{"formula": "(110) Lu2Hf20In4P2N5 surface", "sg": "Pm", "xc": "ML-r2SCAN", "E_surf [J m⁻²]": 1.91}